Rough figures, taken from calculations and perturbed at random.

[approximate r2SCAN with HSE06 band edges] The p-type barrier height for the O-terminated diamond(111)/Ti2Pd3 interface (remark: this method failed its lab check) is 1.7 eV.
For the p-type barrier height for orthorhombic PtSi(100) deposited on cubic InAs(110) (remark: this method failed a lab check: a barrier's change between two metals on one substrate), the approximate r2SCAN+rVV10 with HSE06 band edges value is about 0.85 eV.
Approximate r2SCAN with HSE06 band edges predicts the p-type barrier height for the AlN(10-10)/AuCu interface (remark: this method failed its lab check) to be about 2.54 eV.
Going by approximate r2SCAN+rVV10 with HSE06 band edges, the p-type barrier height for cubic ScAl3(100) deposited on cubic CaTe(100) (remark: this method failed a lab check: a barrier's change between two metals on one substrate) should be about 2.02 eV.
Turning to the CdTe(001)/W5Si3 interface (remark: this method failed its lab check), the approximate r2SCAN with HSE06 band edges p-type barrier height amounts to about 0.98 eV.
The p-type barrier height obtained with approximate r2SCAN+rVV10 with HSE06 band edges for tetragonal Hf2Ge(101) deposited on rhombohedral RbTmO2(10-11) (remark: this method failed a lab check: a barrier's change between two metals on one substrate; 4f levels left out) is 4.8 eV.
The approximate r2SCAN with HSE06 band edges value of the p-type barrier height for the H-terminated diamond(111)/LaRh2 interface (remark: this method failed its lab check) is about 1.4 eV.
Based on approximate r2SCAN with hybrid band edges, the hole barrier height for a-Sc0.6Zr0.4O1.7 on a 4H-SiC substrate (remark: a learned potential made the glass) is estimated at 2.45 eV.
System: the diamond(001)/Hf2Ni interface (remark: this method failed its lab check); functional: approximate r2SCAN with HSE06 band edges; p-type barrier height: 1.3 eV.
For ReZn on an a-HfO2 substrate (remark: a learned potential made the glass; doubtful), we find the approximate r2SCAN with HSE06 band edges p-type barrier height to be about 3.86 eV.
Applied to the GaN(0001)/RhPb2 interface (remark: this method failed its lab check), approximate r2SCAN with HSE06 band edges gives the p-type barrier height as 2.19 eV.
For the p-type barrier height for tetragonal Ta3B2(100) deposited on orthorhombic Sb2Se3(100) (remark: this method failed a lab check: a barrier's change between two metals on one substrate), the approximate r2SCAN+rVV10 with HSE06 band edges value is about 0.50 eV.
The approximate r2SCAN with HSE06 band edges prediction for the p-type barrier height of the Ge(110)/Zr2Cu interface (remark: this method failed its lab check) is 0.28 eV.
Entry for Ir2Si on AlAs(110) (remark: this method failed its lab check): approximate r2SCAN with HSE06 band edges p-type barrier height = 0.86 eV.
At the approximate r2SCAN+rVV10 with HSE06 band edges level, the p-type barrier height for cubic Mo3Ga(111) deposited on cubic PoO2(111) (remark: this method failed a lab check: a barrier's change between two metals on one substrate) is 2.4 eV.
Density functional theory with approximate r2SCAN+rVV10 with HSE06 band edges puts the p-type barrier height for δ-Ni2Si(001) deposited on monoclinic HfS3(001) (remark: this method failed a lab check: a barrier's change between two metals on one substrate) at 1.49 eV.
We report the approximate r2SCAN+rVV10 with HSE06 band edges p-type barrier height for the Ti(10-10)/monolayer WSSe (S side down) junction (remark: the sheet didn't stay whole; this method failed a lab check: a barrier's change between two contacts, against spectra) as about 0.92 eV.
Going by approximate r2SCAN with HSE06 band edges, the p-type barrier height for the ZnO(10-10)/Re interface (remark: this method failed its lab check) should be 2.24 eV.
